Estimates, from a fitted model

# ML-estimated thermal conductivity [W/(m K)]; ML-estimated elastic modulus [GPa]; ML-estimated enthalpy of formation ΔH_f [eV/atom]; ML-estimated volume per atom [Å³]
Rb3InAg15SbTe12: 0.221, 27, -0.33, 28.2
Sr₂ZnSbS₅Ag: 0.55, 58, -1.22, 23.5
HoPO: 4.06, 150, -2.62, 15.90
Ga₂CoI₈: 0.76, 18, -0.52, 38.3
RuVAs: 10.2, 170, -0.43, 14.75
Bi₄Pb₄Sc₂S₁₃: 0.68, 62, -0.76, 24.6
Mn₁₂Fe₄Sm: 3.43, 170, -0.06, 13.33
GaSiSe3: 2.20, 47, -0.66, 23.8
NaYb₀.₁Lu₀.₉F₄: 3.32, 90, -3.99, 12.47
CeRbF₅: 1.77, 36, -3.72, 17.39
orthorhombic Pd₇Nd₂As₄ (Pmn2₁): 8.9, 110, -0.81, 17.57
NiFe₆GaNaO₁₂: 5.1, 160, -1.77, 10.81
Fe₃Cs₂V₂H₂O₁₀: 1.80, 61, -1.94, 14.86
Y₅La₃O₁₂: 3.78, 160, -3.86, 15.74
Rb₃P₂Br₉: 0.473, 18, -1.13, 33.8
Sc0.9Yb1.1Si2O7: 4.70, 200, -3.51, 12.08